Learned estimates of DFT results for possibly hypothetical materials

When La3Sm3Zn2In2S14 in P-1 is calculated with ML-r2SCAN, the electron effective mass m* is 1.24 m₀. We ran ML-r2SCAN on KAsF6 in Ia-3 and found that its electron effective mass m* is 0.94 m₀. When Cs3Ca2NpSe6 in C2/m is calculated with ML-r2SCAN+rVV10, the electron effective mass m* is 4.2 m₀. We ran ML-r2SCAN+rVV10 on NaCd2InS4 in I-42m and found that its electron effective mass m* is 0.219 m₀.